Properties predicted by machine learning for materials that may not exist

formula  theory  interface energy [J/m²]
Ag3In/AlGaN2 (0001) Schottky contact  ML-r2SCAN  1.30
LaCu2/ZnS (001) Schottky contact  ML-r2SCAN  -1.78
YIr2/InGaAs2 (001) Schottky contact  ML-r2SCAN  0.35
VRh3/InAlP2 (001) Schottky contact  ML-r2SCAN  -0.08
LaS/CdSe (000-1) Schottky contact  ML-r2SCAN  -0.62
YRh2/GaP (110) Schottky contact  ML-r2SCAN  0.03
HfN on 4H-SiC(0001)  ML-r2SCAN  0.67
ErGa2 on Si(111), with segregated Au  ML-r2SCAN  0.44
Ti3Rh5/CdZnTe2 (110) Schottky contact  ML-r2SCAN  0.98
TiGe2 on CdS(10-10)  ML-r2SCAN  0.44
Zr3Si2/BeTe (110) Schottky contact  ML-r2SCAN  0.69
Na/BeTe (001) Schottky contact  ML-r2SCAN  -1.90